Sr3(PO4)2 in R-3m, Rh on Sr's site by ML-DFT-HSE06 (remark: further charges may be stable) -> transition level above valence band (0/-1) 4.11 eV
CInLuNb in P-3m1 by ML-DFT-r2SCAN -> plasma frequency 3.72 eV